CuZnScO3 in R3m by ML-GW (G0W0 from r2SCAN) => predicted band gap 2.8 eV